Estimates for ideal, clean interfaces

crystal	theory	remark	work of separation [J/m²]
cubic ZrRh3(100) grown on tetragonal ZnSnP2(110)	ML-predicted r²SCAN+rVV10	this method failed a lab check: work of separation	3.74
Im-3m Na(110) on I4/mcm Hf2Si(101)	ML-predicted r²SCAN+rVV10	-	1.07
Heusler Co2FeSi(111) grown on orthorhombic Na2PtO2(001)	ML-predicted r²SCAN+rVV10	this method failed a lab check: work of separation	1.18
CsCl-type NdCd(110) grown on C15 YPt2(111)	ML-predicted r²SCAN+rVV10	-	2.92
Pm-3m RuAl(100) on Pnnm NiSb2(010)	ML-predicted r²SCAN+rVV10	-	3.74
bcc Ta(100) grown on hexagonal LaZn5(10-10)	ML-predicted r²SCAN+rVV10	-	3.5
cubic SrHg(110) grown on tetragonal Si3Ge(112) [diamond structure (110)]	ML-predicted r²SCAN+rVV10	this method failed a lab check: work of separation	2.09
cubic ThN(111) grown on cubic ScAuSn(110)	ML-predicted r²SCAN+rVV10	this method failed a lab check: work of separation	2.71
trigonal La2O3(0001) grown on β-BaO2H2(001)	ML-predicted r²SCAN+rVV10	-	0.93
fcc Cu(111) grown on hexagonal SrCuAs(10-12)	ML-predicted r²SCAN+rVV10	this method failed a lab check: work of separation	1.78
CaFe2O4-type SrY2O4(001) grown on monoclinic HfO2(10-1)	ML-predicted r²SCAN+rVV10	-	1.61
cubic FeNi3(100) grown on rhombohedral BaSnF6(10-10)	ML-predicted r²SCAN+rVV10	this method failed a lab check: work of separation	0.55
WC-type MoP(0001) grown on orthorhombic ScGe(010)	ML-predicted r²SCAN+rVV10	-	3.48
hexagonal ScB2(0001) grown on orthorhombic Cu2SnTe3(010)	ML-predicted r²SCAN+rVV10	-	2.08
P4/mmm NbIr(110) on Pnma Ru2Si(100)	ML-predicted r²SCAN+rVV10	-	5.81
pyrite-type PdAs2(100) grown on orthorhombic Sr2Nb2O7(010)	ML-predicted r²SCAN+rVV10	this method failed a lab check: work of separation	0.41
L12 VIr3(100) grown on body-centered tetragonal In(101)	ML-predicted r²SCAN+rVV10	-	3.59
Cu3Au(111) on ScB2(10−11) (aluminium diboride structure)	ML-predicted r²SCAN+rVV10	this method has passed no lab check, and failed one on pairs that react	2.87
Fm-3m Pt(110) on R3m InGaZnO4(11-20)	ML-predicted r²SCAN+rVV10	this method failed a lab check: work of separation	2.08
bcc Mo(110) grown on ferroelectric orthorhombic ZrO2(110)	ML-predicted r²SCAN+rVV10	this method failed a lab check: work of separation	1.98
P63/mmc Tb(10-10) on Pm-3m FeCo(110)	ML-predicted r²SCAN+rVV10	-	3.75
hexagonal Co(10-10) grown on orthorhombic PdSe2(001)	ML-predicted r²SCAN+rVV10	this method failed a lab check: work of separation	1.71
cubic CoAl(110) grown on tetragonal CrO2(110)	ML-predicted r²SCAN+rVV10	-	2.46
L12 Ni3Si(110) grown on hexagonal Dy(10-10)	ML-predicted r²SCAN+rVV10	-	3.94
bcc W(111) grown on rock-salt InTe(111)	ML-predicted r²SCAN+rVV10	-	2.75
CsCl-type TmTl(110) grown on orthorhombic Rb2S3(010)	ML-predicted r²SCAN+rVV10	this method failed a lab check: work of separation	2.09
I-42m Cu2CdGeTe4(001) on F-43m CdS(110)	ML-predicted r²SCAN+rVV10	-	0.52
B-terminated ScB2(0001) (aluminium diboride type) covered by Au(001)	ML-predicted r²SCAN+rVV10	this method has passed no lab check, and failed one on pairs that react	3.07
hexagonal Be(0001) grown on orthorhombic BiTi8O7(010)	ML-predicted r²SCAN+rVV10	-	1.78
rhombohedral NaErS2(0001) grown on hexagonal Si3N4(0001)	ML-predicted r²SCAN+rVV10	-	1.27
orthorhombic GdAlO3(100) grown on tetragonal HgCdTe2(100) [zincblende (110)]	ML-predicted r²SCAN+rVV10	-	0.39
tetragonal PbTiO3(100) grown on tetragonal Rb2HgO2(001)	ML-predicted r²SCAN+rVV10	-	1.73